crystal & space group & functional & formation energy with SOC [eV/atom] \\
\hline
MgCu$_6$Sn & Pmm2, orthorhombic & ML-r2SCAN & 0.01 \\